## Hf-Au-Ga compound Hf6AuGa5 [#65]
ML-r2SCAN meta-GGA results
average imaginary part of the interband relative permittivity (800–2500 nm): 33.1

## La-Mg-Pd-Zn compound La4MgPdZn2 [#166]
ML-r2SCAN meta-GGA results
average imaginary part of the interband relative permittivity (800–2500 nm): 35.7

## Cu-Zn compound Cu5Zn2 [#15]
ML-r2SCAN meta-GGA results
average imaginary part of the interband relative permittivity (800–2500 nm): 26.6

## Ba-V-Ga compound BaVGa6 [#123]
ML-r2SCAN meta-GGA results
average imaginary part of the interband relative permittivity (800–2500 nm): 40.2

## Y-Co-Ir compound Y2CoIr3 [#166]
ML-r2SCAN meta-GGA results
average imaginary part of the interband relative permittivity (800–2500 nm): 55.3

## W2S (tungsten sulfide) [#129]
ML-r2SCAN+rVV10 results
average imaginary part of the interband relative permittivity (800–2500 nm): 28.1

## Sr-La-Y-In compound SrLaY2In4 [#166]
ML-r2SCAN meta-GGA results
average imaginary part of the interband relative permittivity (800–2500 nm): 27.1

## Sr2GaZrO6 (strontium gallium zirconium oxide) [#225]
ML-r2SCAN meta-GGA results
average imaginary part of the interband relative permittivity (800–2500 nm): 3.2

## Mg2Y12Si3Ge2Te9 [#123]
ML-r2SCAN meta-GGA results
average imaginary part of the interband relative permittivity (800–2500 nm): 9.2

## Ta2NbSi (tantalum niobium silicide) [#131]
ML-r2SCAN meta-GGA results
average imaginary part of the interband relative permittivity (800–2500 nm): 44.0

## La-Mg-Zn compound LaMgZn2 [#160]
ML-r2SCAN meta-GGA results
average imaginary part of the interband relative permittivity (800–2500 nm): 36.8

## Ba-Co-Ga compound Ba2CoGa2 [#12]
ML-r2SCAN+rVV10 results
average imaginary part of the interband relative permittivity (800–2500 nm): 28.6